Surrogate-model predictions for real and hypothetical materials

compound & symmetry & method & effective mass of a hole (m*_h) [m0] \\
\hline
CsNa2PrSb2O6 & P-3 & ML-r2SCAN+rVV10 & 2.10 \\
Hg4H6N6O & Cc & ML-r2SCAN+rVV10 & 1.68 \\